crystal  symmetry  case  method  surface formation energy [J/m^2]
UNb3Te3SeBr4  P4/nmm  (111) surface  ML-r2SCAN+rVV10  0.44
NaSc₃O₅ (313̄)  C2/m  -  ML-r2SCAN+rVV10  1.10
AuRhS₂ (001)  Pmmn  -  ML-r2SCAN+rVV10  0.81
MgLa₈ (201)  Cmcm  -  ML-r²SCAN  0.73
Pd5Au2Al  I4/mmm  (116) surface  ML-r²SCAN  1.42
Y2Ti6Al4NiGe  Pm  (20-1) surface  ML-r²SCAN  1.69
LiSrAs (112̄1)  P6̄2m  -  ML-r²SCAN  0.77
Tl2LuIn5Se10  Pm  (011) surface  ML-r²SCAN  0.27